# Surrogate-model predictions for possibly hypothetical materials (not simulated directly)

When monolayer SnO in contact with HfSiS is calculated with ML-r²SCAN+rVV10 with HSE06 band edges (remark: this method failed a lab check), the barrier height Φ_Bn is 2.5 eV.

When C₆H₁₀N₂S₄ (C2/c) is calculated with ML-HSE, the predicted E_g is 3.8 eV.

When Sb3Si on amorphous ZrO2 with 4.5 O/nm² between them is calculated with ML-r²SCAN (remark: a learned potential made the glass; this method failed a lab check), the effective workfunction Φ_eff is 4.5 eV.

We ran ML-r²SCAN+rVV10 with HSE06 band edges on Fd-3m LiZn(111) on P63/mmc BN(0001), fit 2 (remark: this method failed a lab check) and found that its barrier height Φ_Bn is 1.2 eV.

When In₄Cu₃ThLaBa (P1) is calculated with ML-HSE, the predicted E_g is 0.0 eV.

We ran ML-r²SCAN on a (100)-oriented surface of BeCsPO₃F₂ (P2₁3) and found that its γ_surf is 0.3 J/m².

When a (100)-oriented surface of Mo₂Li₅O₁₀ (I4mm) is calculated with ML-r²SCAN+U+rVV10, the γ_surf is 0.5 J/m².

When a neutral S vacancy in Cd3Cr9S16 (P-4m2) (S-rich) is calculated with ML-r²SCAN+rVV10, the formation energy E_f is 2.8 eV.

When monolayer GaSe in contact with Os(0001) is calculated with ML-r²SCAN+rVV10, the rigid work of separation is 1.0 J/m².

When YGa₂(0001) [P6/mmm]/YTe₂(110) [Pa3̄], lattice match 2 is calculated with ML-r²SCAN+rVV10 (remark: this method failed a lab check), the work of separation is 2.1 J/m².

When Ga(010) on top of LiF(001) is calculated with ML-r²SCAN+rVV10 with HSE06 band edges, the barrier height Φ_Bn is 6.4 eV.

We ran ML-r²SCAN on Pb₃Na₆P₄S₁₆ (R3m) and found that its optical dielectric constant is 5.0.

We ran ML-HSE on BiAgSrSe₃ (P2₁/m) and found that its optical dielectric constant is 9.

When K2MnIn2Mo3O11 (C2/m) is calculated with ML-r²SCAN+U, the bulk modulus is 103 GPa.

We ran ML-RPBE on a (0001)-oriented surface of Pt₂Zn (P6/mmm) and found that its RPBE ΔE_ads(*O) is 1.7 eV.

When AgCs₂P (Cmcm) is calculated with ML-G0W0 with spin-orbit coupling, the predicted E_g is 1.8 eV.